These calculated values have been blurred a little, so none is exact

The vacancy-N pair (V(S)–N(S)) in tungstenite (WS2) [#194] was studied in approximate HSE06 (remark: N_S–v_S(-2) has its parts in two layers), where its double acceptor level (-1/-2) above Ev equals 1.01 eV. The O vacancy in rutile TiO2 [#136] was studied in approximate HSE06 (remark: sensitive to the host's soft mode), where its double donor level (+2/+1) above Ev equals 3.83 eV. Within approximate HSE06, the Y-Si pair (Y(Hf)–Si(Hf)) in o-HfO2 [#29] (remark: the host may rearrange around Si_Hf–Y_Hf(+1)) is found to have a donor level (+1/0) above Ev of 0.65 eV. The N-N pair (N(O)–N(O)) in alpha-quartz SiO2 [#154] was studied in approximate HSE06, where its double acceptor level (-1/-2) above Ev equals 4.91 eV. The Al-Al pair (Al(Y)–Al(Y)) in C-type Y2O3 was studied in approximate HSE06, where its complex binding energy for neutral defects (positive = bound) equals 0.35 eV. Within approximate HSE06, Hf on In's site next to Sn on Ga's site in InGaZnO4 [P2/m] (an ordered alloy) (remark: Hf_In–Sn_Ga(+2) can rearrange into a lower defect) is found to have a complex binding energy for Fermi level in the middle of the gap (positive = bound) of -0.06 eV. Within approximate HSE06, the Si-Mg pair (Si(C)–Mg(C)) in diamond (C) is found to have a complex binding energy for Fermi level at the valence band maximum (positive = bound) of 1.25 eV. Within approximate HSE06, N on C's site next to O on C's site in 3C-SiC [F-43m] is found to have a complex binding energy for neutral defects (positive = bound) of 0.18 eV. The N-N pair (N(i)–N(i)) in Si was studied in approximate HSE06, where its complex binding energy for Fermi level in the middle of the gap (positive = bound) equals 3.98 eV. The As-As pair (As(B)–As(B)) in cubic BAs [#216] was studied in approximate HSE06, where its triple donor level (+3/+2) below Ec equals 1.44 eV. Interstitial vanadium diffusion in ZnTe (neutral, unpaired electrons: 3) was studied in approximate r²SCAN (remark: The search reached its limit of time before it had tried every likely hop, so a lower path is likelier than usual; In r2SCAN, at the highest saddle, a mostly filled level lies 0.31 eV above the host's conduction edge, so with that method's gap the defect may not hold this charge there; If the spin changes on the way, to 5 unpaired electrons, the barrier in r2SCAN could be as low as 0.73 eV; If the spin changes on the way, to 5 unpaired electrons, the barrier in HSE06 could be as low as 0.82 eV), where its 3D migration energy barrier Em equals 1.32 eV. C on O's site next to Si on Al's site in α-Al2O3 [R-3c] was studied in approximate HSE06 (remark: C_O–Si_Al(+5) has rearranged away from the named sites; C_O–Si_Al(+5) may not be converged; the host may rearrange around C_O–Si_Al(+5)), where its transition level (+5/+3) above Ev equals 1.51 eV. Within approximate HSE06, Li on Be's site next to interstitial H in wurtzite BeO [P63mc] is found to have a transition level (0/-2) below Ec of 3.43 eV. Within approximate r²SCAN, B migration by the interstitial mechanism in GeO2 [P3121] (α-quartz, charge +3) (remark: r2SCAN's barrier changed by +0.32 eV from the smaller supercell to the larger, so it may not be converged in the cell's size) is found to have a ΔEm ([0 0 1] direction) of 0.58 eV. Interstitial S (S(i)) diffusion in MgO (neutral) was studied in approximate r²SCAN, where its 3D migration energy barrier Em equals 1.21 eV. The W-La pair (W(Hf)–La(Zr)) in monoclinic ordered Hf0.5Zr0.5O2 [#7] (ordered alloy) was studied in approximate HSE06, where its complex binding energy for La(Zr) (q = -1) + W(Hf) (q = +1) → (La(Zr)–W(Hf)) (q = 0) (positive = bound) equals 0.96 eV.